These calculated values have been blurred a little, so none is exact

Crystal, Space group, Case, Method, Remark, Result
o-HfO2, "Pca21, no. 29", N–Al complex (N_O–Al_Hf), approximate HSE06, -, pairing energy (energy cost of separating the pair) for (Al_Hf–N_O)′′ formed from Al_Hf′ + N_O′ -0.32 eV
GaN, -, Mn–Li complex (Mn_Ga–Li_Ga), approximate HSE06, -, pairing energy (energy cost of separating the pair) for (Li_Ga–Mn_Ga)′′′ formed from Li_Ga′′ + Mn_Ga′ -0.68 eV
4H-SiC, "P63mc, no. 186", H–H complex (H_i–H_i), approximate HSE06, -, pairing energy (energy cost of separating the pair) for (H_i–H_i)•• formed from H_i• + H_i• 0.02 eV
Si, -, C–Bi complex (C_Si–Bi_Si), approximate HSE06, -, pairing energy (energy cost of separating the pair) for Fermi energy at the valence band edge 0.03 eV
corundum Al2O3, -, "diffusion of interstitial Co, triply positive", approximate r2SCAN, "At the highest saddle the closed shell isn't the lowest electronic state; If the spin changes on the way, to 4 unpaired electrons, the barrier in r2SCAN in the smaller cell could be as low as 4.15 eV; If the spin changes on the way, to 2 unpaired electrons, the barrier in r2SCAN could be as low as 3.87 eV; If the spin changes on the way, to 2 unpaired electrons, the barrier in HSE06 could be as low as 3.60 eV", [0 0 1] migration barrier 4.56 eV
GaAs, -, "diffusion of interstitial vanadium, doubly positive, unpaired electrons: 3", approximate r2SCAN, -, migration barrier for 3D percolation 1.28 eV
AlN, -, Zr–Zn complex (Zr_Al–Zn_Al), approximate HSE06, -, trap depth Ec − Et (0/1-) 0.14 eV